# Output of a DFT surrogate

At the ML-r2SCAN level, Ag2SiSe3 in Cc shows a m_e* (DOS) of 0.17 m_e. According to ML-r²SCAN+rVV10, Cu2C4O2H3SCl in #2 has a m_e* (DOS) of 5 m_e. According to ML-r2SCAN, LaGaRhO6 in #163 has a m_e* (DOS) of 4 m_e. At the ML-r2SCAN level, Rb2(SeO3)F2 in #62 shows a m_e* (DOS) of 0.7 m_e. According to ML-r²SCAN+U, Ca3Ag2O7 in #36 has a m_e* (DOS) of 3 m_e. At the ML-r2SCAN level, Rb2PuF6 in Immm shows a m_e* (DOS) of 18 m_e. According to ML-r²SCAN+rVV10, RbLiCdSe2 in #156 has a m_e* (DOS) of 0.20 m_e. According to ML-r²SCAN+rVV10, CsRb2KCl4 in #10 has a m_e* (DOS) of 0.4 m_e.